- Na2TiO3 (space group P212121): ML-DFT-HSE06 estimated band gap 5.79 eV
- CdC4O2F4Cl2 (space group C2/m), Cd vacancy: ML-DFT-HSE06 (remark: further charges may be stable) charge-state transition level (+/0) referenced to the VBM 0.64 eV